Properties predicted by machine learning for possibly hypothetical materials (not first-principles results)

compound	functional	remark	ΔE_form [eV/atom]
amorphous Te12S88	ML-r²SCAN+D3	a learned potential made the glass	0.06
amorphous silicon scandium aluminum oxynitride (Si$_{0.4}$Sc$_{0.35}$Al$_{0.25}$O$_{1.215}$N$_{0.323}$)	ML-r2SCAN	a learned potential made the glass	-2.80
amorphous Te-Ge-Ga (20 at.% Ge and 11 at.% Ga, balance Te)	ML-r²SCAN+D3	a learned potential made the glass	-0.03
amorphous Se-As-Ga (36 at.% As and 15 at.% Ga, balance Se)	ML-r²SCAN+D3	a learned potential made the glass	-0.19
amorphous Si-Y-O (cation ratio Si:Y = 57:43)	ML-r2SCAN	a learned potential made the glass	-3.30
amorphous Se-As-Ge-Al (15 at.% As, 12 at.% Ge and 6 at.% Al, balance Se)	ML-r²SCAN+D3	a learned potential made the glass	-0.17
amorphous Si-Y-La-Sc-O (cation ratio Si:Y:La:Sc = 44:25:25:6)	ML-r2SCAN	a learned potential made the glass	-3.43
amorphous Se-Te-Sb-As (18 at.% Te, 14 at.% Sb and 13 at.% As, balance Se)	ML-r²SCAN+D3	a learned potential made the glass	-0.02
amorphous Sb67Ta33 oxide	ML-r2SCAN	a learned potential made the glass	-2.09
amorphous Si23.2Al14.8O49N13	ML-r2SCAN	a learned potential made the glass	-2.53
amorphous Si37Sc30Y23Ti10 oxynitride with 14% N	ML-r2SCAN	a learned potential made the glass	-3.09
amorphous Ge41Sb14Te45	ML-r²SCAN+D3	a learned potential made the glass	0.06
amorphous S93Al7 oxide	ML-r2SCAN	a learned potential made the glass	-2.04
amorphous Si89Y11 oxide	ML-r2SCAN	a learned potential made the glass	-3.00
amorphous Te-Si (49 at.% Si, balance Te)	ML-r²SCAN+D3	a learned potential made the glass	0.02
amorphous Si-Al-O (cation ratio Si:Al = 87:13)	ML-r2SCAN	a learned potential made the glass	-2.93
amorphous Se-Ge-Si (10 at.% Ge and 2 at.% Si, balance Se)	ML-r²SCAN+D3	a learned potential made the glass	-0.02
amorphous Se-Te-Ge (43 at.% Te and 10 at.% Ge, balance Se)	ML-r²SCAN+D3	a learned potential made the glass	0.03
amorphous Si23.2Al16.1O40.6N20	ML-r2SCAN	a learned potential made the glass	-2.29
amorphous Al29.6Y14.6O35.2N20.7	ML-r2SCAN	a learned potential made the glass	-2.57
amorphous Si27Y4.6Ta3.5O55.9N9.1	ML-r2SCAN	a learned potential made the glass	-2.71
amorphous S-Sb-Ge-Ga (32 at.% Sb, 21 at.% Ge and 6 at.% Ga, balance S)	ML-r²SCAN+D3	a learned potential made the glass	-0.17
amorphous Se-Si-Ge-As (19 at.% Si, 16 at.% Ge and 14 at.% As, balance Se)	ML-r²SCAN+D3	a learned potential made the glass	-0.20
amorphous Ti69Se31 oxide	ML-r2SCAN	a learned potential made the glass	-2.36
amorphous Si-Mg-Ti-O (cation ratio Si:Mg:Ti = 90:7:3)	ML-r2SCAN	a learned potential made the glass	-2.92
amorphous Si29.86Ti6.72Sc0.75O39.49N23.19	ML-r2SCAN	a learned potential made the glass	-2.17
amorphous Si25.6Al10.6Sc3.1O38.2N22.4	ML-r2SCAN	a learned potential made the glass	-2.26
amorphous S-As-Sb (28 at.% As and 26 at.% Sb, balance S)	ML-r²SCAN+D3	a learned potential made the glass	-0.08
amorphous silicon scandium oxynitride (Si$_{0.52}$Sc$_{0.48}$O$_{1.606}$N$_{0.103}$)	ML-r2SCAN	a learned potential made the glass	-3.14
amorphous Ge18Te15S67	ML-r²SCAN+D3	a learned potential made the glass	-0.11
amorphous Se-As (39 at.% As, balance Se)	ML-r²SCAN+D3	a learned potential made the glass	-0.02
amorphous Se-As-Ga (27 at.% As and 9 at.% Ga, balance Se)	ML-r²SCAN+D3	a learned potential made the glass	-0.13